Neural-network predictions for possibly hypothetical materials (not first-principles results).

Calculations on substitutional calcium on the lanthanum site (Ca$_{\mathrm{La}}$) in Ruddlesden–Popper BaIn$_2$La$_2$O$_7$ with ML-HSE06 (remark: further charges may be stable) yield a transition level ε(0/-1) measured from the VBM of 0.34 eV.
With ML-HSE06, we obtain for a phosphorus-on-magnesium antisite defect (P$_{\mathrm{Mg}}$) in magnesium silicon diphosphide (MgSiP$_2$) [I-42d] (remark: further charges may be stable) a transition level ε(0/-1) measured from the VBM of 1.63 eV.
With ML-DD-RSH-CAM, we obtain for the V_{Cu} defect in Cu₂ZnGeS₄ [I4̄2m, #121] (remark: further charges may be stable) a transition level ε(0/-1) measured from the VBM of 0.13 eV.
Calculations on Bi on Cs's site in Cs4Bi2O5 [Pa-3] with ML-HSE06 (remark: further charges may be stable) yield a transition level ε(0/-1) measured from the VBM of 3.20 eV.
With ML-r2SCAN with HSE06 band edges, we obtain for Li vacancy in Li4CaP2 [R-3m] (remark: further charges may be stable) a transition level ε(0/-1) measured from the VBM of 0.03 eV.
With ML-r2SCAN with HSE06 band edges, we obtain for substitutional strontium on the potassium site (Sr$_{\mathrm{K}}$) in KO$_8$P$_3$ [P-3] (remark: further charges may be stable) a transition level ε(0/-1) measured from the VBM of 6.03 eV.
With ML-DD-RSH-CAM, we obtain for the yttrium self-interstitial (Y$_{\mathrm{i}}$) in yttrium oxide fluoride (YOF) [R-3m] (remark: further charges may be stable) a transition level ε(0/-1) measured from the VBM of 7.38 eV.
With ML-r2SCAN with HSE06 band edges, we obtain for substitutional manganese on the scandium site (Mn$_{\mathrm{Sc}}$) in O$_2$ScSeY [P2$_1$/m] (remark: further charges may be stable) a transition level ε(0/-1) measured from the VBM of 1.18 eV.
Calculations on Cl on S's site in SrS3 [P-421m] with ML-r2SCAN with HSE06 band edges (remark: further charges may be stable) yield a transition level ε(0/-1) measured from the VBM of 1.23 eV.
Calculations on substitutional zirconium on the lanthanum site (Zr$_{\mathrm{La}}$) in La$_4$O$_7$Se$_3$Si$_2$ [I4$_1$/amd] with ML-r2SCAN with HSE06 band edges (remark: further charges may be stable) yield a transition level ε(0/-1) measured from the VBM of 2.71 eV.
With ML-HSE06, we obtain for substitutional phosphorus on the chromium site (P$_{\mathrm{Cr}}$) in magnesium chromate(VI) (MgCrO$_4$) [Cmcm] (remark: further charges may be stable) a transition level ε(0/-1) measured from the VBM of 1.49 eV.
With ML-HSE06, we obtain for substitutional palladium on the magnesium site (Pd$_{\mathrm{Mg}}$) in magnesium silicon arsenide (MgSiAs$_2$) [I-42d] (remark: further charges may be stable) a transition level ε(0/-1) measured from the VBM of 0.82 eV.
Calculations on a tin vacancy (V$_{\mathrm{Sn}}$) in AcKO$_4$Sn [I4mm] with ML-HSE06 (remark: further charges may be stable) yield a transition level ε(0/-1) measured from the VBM of 1.71 eV.
With ML-HSE06, we obtain for a sulfur-on-tellurium antisite defect (S$_{\mathrm{Te}}$) in Lu$_2$S$_2$Te [R-3m] (remark: further charges may be stable) a transition level ε(0/-1) measured from the VBM of 2.46 eV.
Calculations on Zn on Ge's site in GeSe2 [Fdd2] with ML-r2SCAN+rVV10 with HSE06 band edges (remark: further charges may be stable) yield a transition level ε(0/-1) measured from the VBM of 1.05 eV.
Calculations on Al on Si's site in Si [P21/m] with ML-HSE06 (remark: further charges may be stable) yield a transition level ε(0/-1) measured from the VBM of 0.03 eV.